Properties predicted by machine learning (not calculations).

Formula; Symmetry; System; Method; Remark; Result
Dy1 Rb1 S2; R-3m; substitutional iron impurity at the dysprosium site; ML-r2SCAN+rVV10 with HSE06 band edges; "further charges may be stable; 4f levels left out"; (+/0) level relative to the valence band maximum 0.39 eV
Mg impurity in Ta at T = 500 K; -; -; ML-r²SCAN; -; free energy change per solute atom on segregation from the bulk to grain boundaries -0.65 eV
LaSiBO5 stillwellite; P3_1; substitutional zirconium impurity at the lanthanum site; ML-DD-RSH-CAM; further charges may be stable; (+/0) level relative to the valence band maximum 6.25 eV
Ni8GaSi2; C2/m; neutral Ni vacancy, Ni-rich; ML-r²SCAN; -; E_form 0.78 eV